A fitted model's guesses for possibly hypothetical materials:

crystal & space group & system & method & defect formation enthalpy ΔH$_{f}$ [eV] \\
\hline
Rb$_{2}$Sc$_{6}$Te$_{9}$ & P6$_{3}$/mcm & $\mathrm{V_{Rb}}^{×}$ defect, Rb-rich & ML-r2SCAN+rVV10 & 1.27 \\
PbTeO$_{4}$ & P4/ncc & $\mathrm{V_{Te}}^{×}$ defect, Te-rich & ML-r2SCAN+rVV10 & 8.00 \\
Cs$_{2}$BeVS$_{4}$ & Fddd & $\mathrm{Va_{Cs}}^{×}$ defect, Cs-rich & ML-r2SCAN+rVV10 & 3.08 \\
LaY$_{2}$Mg & R$\bar{3}$m & $\mathrm{V_{La}}^{×}$ defect, La-rich & ML-r2SCAN meta-GGA & 1.60 \\
BiGe4Te5 & Immm & neutral Bi vacancy, Bi-rich & ML-r2SCAN+rVV10 & -0.73 \\
Dy$_{2}$MgS$_{4}$ & Pbam & $\mathrm{V_{S}}^{×}$ defect, S-rich & ML-r2SCAN+rVV10 & 4.47 \\
BaAgBiS3 & P21/m & neutral sulfur vacancy (VS), at the S-rich extreme & ML-r2SCAN+rVV10 & 2.03 \\
YTi$_{3}$Bi$_{9}$Te$_{3}$O$_{18}$ & C222 & $\mathrm{V_{Ti}}^{×}$ defect, Ti-rich & ML-r2SCAN meta-GGA & 9.67 \\
MgZnS2 & Cm & neutral S vacancy, S-rich & ML-r2SCAN+rVV10 & 4.20 \\
CdBe$_{2}$S$_{3}$ & Cmc2$_{1}$ & $\mathrm{V_{S}}^{×}$ defect, S-rich & ML-r2SCAN meta-GGA & 3.46 \\
NaY$_{7}$Li$_{2}$Si$_{6}$As$_{4}$ & Cm & $\mathrm{V_{Y}}^{×}$ defect, Y-rich & ML-r2SCAN meta-GGA & 4.28 \\
BaCa$_{2}$Te$_{3}$ & P$\bar{3}$m1 & $\mathrm{V_{Ba}}^{×}$ defect, Ba-rich & ML-r2SCAN+rVV10 & 6.17 \\